A fitted model's guesses for possibly hypothetical materials (not first-principles results)

ML-r2SCAN meta-GGA predicts that CaAgZn in P63mc has a real permittivity ε′ at 633 nm of -11.8.

ML-r2SCAN meta-GGA predicts that InV3Ti2N3 in Cmcm has a ρλ along the most favorable axis of 15.1 ×10⁻¹⁶ Ω m².